Machine-learning estimates, not calculations

Q: What does ML-HSE06 give for the Li_Hf-H_i complex in monoclinic HfO2 in P21/c?
A: The energy released by the reaction Li_Hf(-1) + H_i(+1) → Li_Hf–H_i(0) is 1.11 eV.